Estimated by a model fitted to DFT

orthorhombic CuTe(001) deposited on cubic AuZn(100) by estimated r2SCAN+rVV10 → interfacial work of separation 1.02 J m-2
tetragonal CrO2(100) deposited on tetragonal SnO(001) by estimated r2SCAN+rVV10 (remark: this method failed a lab check: work of separation) → interfacial work of separation 0.48 J m-2
cubic Ir(100) deposited on TaN(11-20) (P-62m) by estimated r2SCAN+rVV10 → interfacial work of separation 3.31 J m-2
cubic FeNi3(111) deposited on hexagonal NiSb(0001) by estimated r2SCAN+rVV10 → interfacial work of separation 3.51 J m-2